# Neural-network predictions for known or invented materials

1. Mg5Fe4Zn4 [I4/m]: ML-DFT (r2SCAN) absorption of a small sphere in water (400 to 700 nm) 14.2 μm²/μm³
2. Zr15Sn10Br3Cl2O10 [C2/c]: ML-DFT (r2SCAN) absorption of a small sphere in water (400 to 700 nm) 13.8 μm²/μm³
3. Ti2GaPd12Rh15 [P4/mmm]: ML-DFT (r2SCAN) absorption of a small sphere in water (400 to 700 nm) 10.0 μm²/μm³
4. Hf4CuTe5 [C2/m]: ML-r²SCAN+rVV10 absorption of a small sphere in water (400 to 700 nm) 15.2 μm²/μm³
5. Ca3Au4In2 [C2/m]: ML-DFT (r2SCAN) absorption of a small sphere in water (400 to 700 nm) 25.5 μm²/μm³
6. Y6Cu3Pd4Au3 [Aem2]: ML-DFT (r2SCAN) absorption of a small sphere in water (400 to 700 nm) 21.6 μm²/μm³
7. SmZn3InAg4Pt3 [Pm]: ML-DFT (r2SCAN) absorption of a small sphere in water (400 to 700 nm) 22.5 μm²/μm³
8. LaCu2Pt5 [R-3m]: ML-DFT (r2SCAN) absorption of a small sphere in water (400 to 700 nm) 14.8 μm²/μm³